Values estimated by a neural network for real and hypothetical materials (not first-principles results).

When the (231) surface of HgCd4Te5 (I-4) is calculated with ML-r²SCAN, the ionization potential is 5.47 eV.
We ran ML-r2SCAN+rVV10 with HSE06 band edges on iron (110) on top of lithium fluoride (001) (rock salt type) and found that its electron barrier is 5.75 eV.
We ran ML-r2SCAN+rVV10 on the LiScZn(100) surface (Cmcm) and found that its work function is 3.52 eV.
We ran ML-r²SCAN on Mg2HgSe3 (Cc) (remark: without LO-TO splitting) and found that its highest zone-center phonon is 297 cm-1.
We ran ML-r2SCAN+rVV10 on the ordered ZnTe0.8S0.2(100) surface (I-4) and found that its ionization potential is 5.54 eV.
We ran ML-r²SCAN on the BaSm2SrO5(110) surface (I4/mcm) (from the bulk band edges) (remark: 4f levels left out) and found that its ionization potential is 3.91 eV.
We ran ML-r²SCAN on Sc4Ni3Cu2 (C2/m) and found that its plasma frequency is 3.48 eV.
We ran ML-r2SCAN+rVV10 on Ba4BiSbO (Cmcm) (remark: without LO-TO splitting) and found that its highest zone-center phonon is 278 cm-1.
We ran ML-HSE06 + spin-orbit coupling on the junction between indium arsenide and In0.3125Al0.4375Ga0.25As, strained to InP (001) (remark: this method failed a lab check) and found that its hole barrier from the first layer into the second is 0.31 eV.
We ran ML-r2SCAN+rVV10 with HSE06 band edges on P4/mmm MnAl(001) on R-3m CuGaO2(01-12) (remark: this method failed a lab check) and found that its electron barrier is 0.68 eV.
When a-Hf28.4Al10O41.3N20.3 is calculated with ML-r²SCAN (remark: a learned potential made the glass), the static dielectric constant is 19.8.
We ran ML-r2SCAN+rVV10 on Sr2Ge4Te3S3 (C2/c) and found that its electron effective mass is 0.33 m_e.
When GaSb/In0.5Al0.5As0.4375Sb0.5625 on GaSb(001) is calculated with ML-HSE06 + spin-orbit coupling (remark: this method failed a lab check), the hole barrier from the first layer into the second is 0.43 eV.
When the point defect V_Ag^{×} in AgIn2AlO5 (P-6m2) (silver-rich environment) is calculated with ML-r²SCAN, the formation energy is 1.01 eV.
We ran ML-r2SCAN+rVV10 on amorphous La58Mo26Sc16 oxide (remark: a learned potential made the glass) and found that its density is 5.87 g/cm³.
We ran ML-r2SCAN, quasi-harmonic to first order on BaMg4Mn2IrPt9 (P3m1) and found that its mean linear thermal expansion at 300 K by r2SCAN is 10.8 10⁻⁶/K.
We ran ML-r²SCAN on a-W20.9B6.8Ge1.8O58.5N12 (remark: a learned potential made the glass) and found that its static dielectric constant is 11.0.
When WNi6Zn (P4/mmm) is calculated with ML-r²SCAN, the resistivity at 300 K is 25.5 μΩ cm.
We ran ML-HSE06 + spin-orbit coupling on the junction between AlAsSb (Sb content 87.5%) and In0.5Al0.5As0.875P0.125, strained to InP (001) (remark: this method failed a lab check) and found that its hole barrier from the first layer into the second is 0.69 eV.
We ran ML-r²SCAN on Gd2TaBe15ZnO21 (P-4m2) and found that its bulk modulus is 200 GPa.
We ran ML-r²SCAN on HfC (C2) and found that its mean linear thermal expansion at 300 K is 5.3 ppm/K.
When the Ca2SiGeP4O16(010) surface (P-1) (from the bulk band edges) is calculated with ML-HSE06, the ionization potential is 9.45 eV.
We ran ML-r2SCAN+rVV10 on CuAu (101) on top of beryllium aluminate (101) (olivine type) (remark: this method failed a lab check) and found that its work of separation is 0.99 J/m².
When the (10-1) surface of AlCO4 (Pm) is calculated with ML-r²SCAN, the surface energy is 0.39 J/m2.